Surrogate-model predictions for real and hypothetical materials.

## Y2CoAl8 (P4/mmm, no. 123)
ML-r²SCAN results
universal anisotropy index: 0.035

## Sr6S5Al7 (C2)
ML-r2SCAN+U results
universal anisotropy index: 0.267

## YKTe2O8 (I-4, no. 82)
ML-r²SCAN results
universal anisotropy index: 0.64

## SbNb2Ir3 (Cmmm)
ML-r²SCAN results
universal anisotropy index: 0.54

## AcAgW2O8 (P-1)
ML-r²SCAN results
universal anisotropy index: 1.15

## Cu2Zr3O8 (C2/m, no. 12)
ML-r²SCAN results
universal anisotropy index: 2.17

## Ti3Mg2 (I4/mmm, no. 139)
ML-r²SCAN results
universal anisotropy index: 3.8

## NiPtIn (P-62m)
ML-r²SCAN results
universal anisotropy index: 0.74

## Si4BSbW12 (P-62m)
ML-r²SCAN results
universal anisotropy index: 0.152

## Mg3AuCd2 (Cmmm)
ML-r²SCAN results
universal anisotropy index: 4.0

## La8Zn2Ge (C2/m, no. 12)
ML-r²SCAN results
universal anisotropy index: 1.76

## U2Pt2Zn (P4/mbm, no. 127)
ML-r²SCAN results
universal anisotropy index: 0.39